Estimated by a model fitted to DFT

## K(110) on Pd2Si(0001) (Fe2P structure)
surrogate r2SCAN+rVV10 results
remark: this method has passed no lab check, and failed one on pairs that react
work of separation: 1.26 J/m²

## P2_1/c Pd7Se2(001) deposited on P6_3/mcm Hf5Ge3(10-10)
surrogate r2SCAN+rVV10 results
work of separation: 4.07 J/m²

## Nb(110) on BeAl2O4(100)
surrogate r2SCAN+rVV10 results
remark: this method failed a lab check: a work of adhesion's change between two substrates
work of separation: 2.01 J/m²

## Bi(0001) on MgWO4(−111)
surrogate r2SCAN+rVV10 results
remark: this method failed a lab check: a work of adhesion's change between two substrates
work of separation: 0.33 J/m²

## Pm-3m Ti3AlN(110) deposited on P-3m1 MgI2(0001)
surrogate r2SCAN+rVV10 results
remark: this method failed a lab check: work of separation
work of separation: 0.53 J/m²

## Fm-3m NbN(100) deposited on Im-3m Fe(100)
surrogate r2SCAN+rVV10 results
work of separation: 2.79 J/m²

## P6/mmm TaB2(0001) deposited on P6_3/mmc Ru(0001)
surrogate r2SCAN+rVV10 results
work of separation: 6.04 J/m²

## Pm-3m TiTc(110) deposited on P4_2/mnm MoO2(100)
surrogate r2SCAN+rVV10 results
work of separation: 3.5 J/m²

## Fd-3m HfMo2(110) deposited on P-4m2 Ga2AsP(100) [zincblende (110)]
surrogate r2SCAN+rVV10 results
remark: this method failed a lab check: work of separation
work of separation: 3.52 J/m²

## P4/mmm CoPt(101) deposited on P-3m1 SrMg2As2(10-11)
surrogate r2SCAN+rVV10 results
remark: this method failed a lab check: work of separation
work of separation: 1.42 J/m²

## Fd-3m LaRu2(100) on I4/mmm NbGa3(001)
surrogate r2SCAN+rVV10 results
work of separation: 3.62 J/m²

## Fd-3m YPt2(110) deposited on Fm-3m Na2O(110)
surrogate r2SCAN+rVV10 results
remark: this method failed a lab check: work of separation
work of separation: 1.96 J/m²

## Pnma Ba3GeO(010) deposited on Fm-3m MgSe(100)
surrogate r2SCAN+rVV10 results
work of separation: 0.85 J/m²

## Pm-3m ThRh3(111) on Pm-3m PrB6(111)
surrogate r2SCAN+rVV10 results
work of separation: 3.9 J/m²

## Pm-3m RuAl(110) on P63/mmc AuSn(10-10)
surrogate r2SCAN+rVV10 results
work of separation: 2.39 J/m²

## R-3 La4Ti3O12(01-12) deposited on I-4 InPS4(100)
surrogate r2SCAN+rVV10 results
work of separation: 0.41 J/m²

## F-43m HoAuSn(110) deposited on R-3c LaAlO3(11-20)
surrogate r2SCAN+rVV10 results
work of separation: 1.55 J/m²

## Bi(0001) on W2C(111)
surrogate r2SCAN+rVV10 results
remark: this method has passed no lab check, and failed one on pairs that react
work of separation: 1.92 J/m²

## Pnma AlO2H(100) deposited on P2_1/c NdSe2(100)
surrogate r2SCAN+rVV10 results
work of separation: 0.62 J/m²

## P6_3/mmc Sm(0001) deposited on P6_3mc ZnO(0001)A
surrogate r2SCAN+rVV10 results
remark: this method failed a lab check: work of separation
work of separation: 3.63 J/m²

## P4mm PbTiO3(100) deposited on P4_2/mnm MgF2(101)
surrogate r2SCAN+rVV10 results
work of separation: 0.85 J/m²

## P6_3/mmc Tm(10-10) deposited on P6_3mc GaN(11-20)
surrogate r2SCAN+rVV10 results
remark: this method failed a lab check: work of separation
work of separation: 3.19 J/m²

## P2_1/m ZrTe3(001) deposited on I4_1/amd YPO4(110)
surrogate r2SCAN+rVV10 results
remark: this method failed a lab check: work of separation
work of separation: 0.29 J/m²

## Pm-3m FeRh(110) on I41md NbP(101)
surrogate r2SCAN+rVV10 results
work of separation: 3.57 J/m²